ML estimates (not calculations):

[ML-r²SCAN with HSE06 band edges] CaS4Sc2 in Pnma, substitutional Mg impurity at the Ca site, under the most favorable growth conditions for the defect (remark: further charges may be stable): formation energy at the VBM for charge state +1 = 0.8 eV
[ML-r2SCAN meta-GGA] AgCs4F48Ga8H2Mg8O2PRb2 in P1: net spin moment = 0.00 μB/atom
[ML-r²SCAN+rVV10 shifted to the HSE06 gap] Br2Cl2Cs2Sn in I4/mmm: refractive index along the c axis at 589 nm = 2.0
[ML-r2SCAN meta-GGA] Sc3InSi8Ir4 in P3m1: elastic stiffness constant C12 = 120 GPa
[ML-r²SCAN+U] Co3O13P2Sr3Zn in P-1, (101) slab: estimated surface band gap = 2.6 eV
[ML-r²SCAN+rVV10] cubic Fe3Al(100) with a hexagonal Zr(10-11) overlayer: work function difference (Zr minus Fe3Al) = -0.2 eV
[ML-r²SCAN+rVV10 with HSE06 band edges] Fm-3m PbSe(100) on Cmcm SnSe(010): conduction-band offset (PbSe minus SnSe) = -0.3 eV
[ML-r²SCAN+rVV10 shifted to the HSE06 gap] AgLaSrTe3 in Pnma: photovoltaic efficiency limit of a 0.5 μm film from direct optical transitions = 18 %
[ML-r2SCAN meta-GGA] B2Fe3 in P4/mbm: absolute spin polarisation at the Fermi level = 37 %
[ML-r2SCAN meta-GGA] Cr3Cu2PaS8 in Pmna, T = 300 K: anharmonic phonon linewidth as a percentage of phonon frequency (weighted by heat capacity) = 1.3
[ML-r²SCAN+rVV10] I4Tl2Zn in C2: estimated direct band gap = 3.0 eV
[ML-r2SCAN meta-GGA] Bi5Cu3Ni2Y5 in P63/mmc: reflectance at a wavelength of 550 nm = 47 %